Rough figures, taken from calculations and perturbed at random

Task: estimate the approximate r²SCAN result for vanadium hopping between interstitial positions in indium(III) phosphide [F-43m, #216] (zinc-blende, q=+3, unpaired electrons: 2) (remark: The program warned of excitonic_instability at the lowest form or on the highest hop, so an electronic state may not be the lowest).
Answer: migration barrier (in all three dimensions) 1.7 eV

Q: What does approximate HSE06 give for Mo migration by the interstitial mechanism in Ga2O3 [C2/m] (β-phase, charge +4, unpaired electrons: 2) (remark: r2SCAN's barrier changed by +0.31 eV from the smaller supercell to the larger, so it may not be converged in the cell's size; In r2SCAN a form with the displaced host atom further from the guest, or the host further rearranged, lies up to 0.3 eV below the lowest compact form)?
A: The energy barrier for diffusion (excluding formation) (along [0 0 1]) is 1.84 eV.

Task: estimate the approximate r2SCAN result for interstitial Al atoms in charge state +3 in TiO2 (anatase).
Answer: migration barrier (in all three dimensions) 0.99 eV

Task: estimate the approximate r2SCAN result for vanadium hopping between interstitial positions in 4H-SiC (+2 charge state, unpaired electrons: 3).
Answer: migration barrier in the (0 0 1) plane 3.27 eV

Task: estimate the approximate r2SCAN result for Au interstitial [-1] in AlAs [F-43m] (zinc-blende).
Answer: migration barrier (in all three dimensions) 0.41 eV

Task: estimate the approximate r2SCAN result for interstitial Ar diffusion in InGaZnO4 [P2/m] (ordered crystalline, charge 0).
Answer: migration barrier (along [0 1 0]) 0.89 eV

Q: What does approximate HSE06 give for the interstitial Ru atom in the +2 charge state in GeO2 [P42/mnm] (rutile)?
A: The rate-limiting migration barrier (along [1 0 0]) is 2.43 eV.

Q: What does approximate r2SCAN give for the interstitial K atom [+1] in ZnSe (zinc-blende)?
A: The kinetic barrier to long-range diffusion (in all three dimensions) is 0.69 eV.

Q: What does approximate r2SCAN give for Al_Zr bound to a nearest-neighbour Zr vacancy in the -5 charge state in ZrO2 (tetragonal) (remark: The guest and the vacancy have formal charges of one sign, so they may repel, and be kept together only by the definition; With this defect the whole of the smaller supercell can distort from the tetragonal structure, and fall in r2SCAN by 0.8 eV; The lowest form's or the saddle's largest moves, in the smaller cell and then in HSE06, add up to over 0.8 Å, so HSE06's value is less sure)?
A: The migration barrier (along [0 0 1]) is 2.32 eV.

Q: What does approximate r2SCAN give for the +2 state of interstitial Sn atoms in ZnS [F-43m] (zinc-blende) (remark: In r2SCAN a form with the displaced host atom further from the guest, or the host further rearranged, lies up to 0.2 eV below the lowest compact form)?
A: The migration barrier (in all three dimensions) is 0.09 eV.

Q: What does approximate r2SCAN give for interstitial Cu atoms, q = +2 in Hf0.5Zr0.5O2 in hafnia's polar orthorhombic form, with Hf and Zr in alternate (001) planes (unpaired electrons: 1)?
A: The migration enthalpy (along [1 0 0]) is 2.1 eV.

Task: estimate the approximate r2SCAN result for Ga_i with charge +1 in WS2 [P63/mmc] (bulk 2H) (remark: r2SCAN's barrier changed by -0.15 eV from the smaller supercell to the larger, so it may not be converged in the cell's size).
Answer: rate-limiting migration barrier (within the (0 0 1) plane) 1.29 eV

Q: What does approximate r2SCAN give for the interstitial Hf atom with charge +2 in SnO [P4/nmm] (tetragonal) (remark: r2SCAN's barrier changed by +0.37 eV from the smaller supercell to the larger, so it may not be converged in the cell's size; In r2SCAN a form with the displaced host atom further from the guest, or the host further rearranged, lies up to 0.5 eV below the lowest compact form)?
A: The rate-limiting migration barrier (within the (0 0 1) plane) is 2.12 eV.

Task: estimate the approximate r2SCAN result for S substituting N and migrating via a N vacancy carrying total charge +2 in Si3N4 [P63/m] (β-phase).
Answer: migration barrier (in all three dimensions) 5.04 eV

Q: What does approximate r2SCAN give for Ru(Ti) diffusing via V(Ti) in Ti [P63/mmc] (hcp)?
A: The activation energy for migration (in all three dimensions) is 0.63 eV.

Task: estimate the approximate HSE06 result for vacancy-mediated iron diffusion in In2O3 [Ia-3] (bixbyite, on In's site, paired with a vacancy of In, charge -3, unpaired electrons: 5).
Answer: diffusion barrier (in all three dimensions) 1.46 eV